Calculated results with some random noise added

InGaZnO4, Zr atom at an interstitial site in the +4 charge state, ordered crystalline by approximate r2SCAN (remark: In r2SCAN a form with the displaced host atom further from the guest, or the host further rearranged, lies up to 0.9 eV below the lowest compact form) → migration energy (along [0 1 0]) 1.16 eV
SnO (P4/nmm), Ar migration by the interstitial mechanism, tetragonal, charge 0 by approximate r2SCAN (remark: The lowest form's or the saddle's largest moves, in the smaller cell and then in HSE06, add up to over 0.8 Å, so HSE06's value is less sure) → hopping barrier for long-range diffusion (within the (0 0 1) plane) 0.01 eV
α-quartz SiO2, Al atom at an interstitial site carrying total charge +1 by approximate HSE06 → rate-limiting migration barrier (along [0 0 1]) 0.88 eV
ZnTe (F-43m), C migration by the interstitial mechanism, zinc-blende, charge -2 by approximate HSE06 → migration barrier (in all three dimensions) 1.05 eV